| compound | space group | theory | remark | maximum zone-center phonon frequency (no LO-TO splitting) [cm^-1] |
|---|---|---|---|---|
| NiP2S6 | C2 | ML-r2SCAN+rVV10 | without LO-TO splitting | 597 |
| Ta2CrF12 | P-1 | ML-r2SCAN+U+rVV10 | without LO-TO splitting | 741 |
| GaNi2Al3 | P6/mmm | ML-r²SCAN | without LO-TO splitting | 411 |
| KNa3Cu2Ge2O8 | P-1 | ML-r²SCAN | without LO-TO splitting | 788 |
| YCu4Al2 | P1 | ML-r²SCAN | without LO-TO splitting | 348 |
| calcium orthotellurate | R3 | ML-r2SCAN+rVV10 | without LO-TO splitting | 696 |
| STi2O2(SiO4)2 | P21/c | ML-r2SCAN+U | without LO-TO splitting | 1247 |
| Y5Al2As | I4/mcm | ML-r²SCAN | without LO-TO splitting | 284 |
| BiPt9C4O27 | P63 | ML-r²SCAN | without LO-TO splitting | 1231 |
| Eu2OsH6 | Fm-3m | ML-r²SCAN | without LO-TO splitting | 1828 |
| Li12Zn5Si2Ge2O19 | P2/c | ML-r²SCAN | without LO-TO splitting | 916 |
| KNa3Li12Si4O16 | I4/m | ML-r²SCAN | without LO-TO splitting | 984 |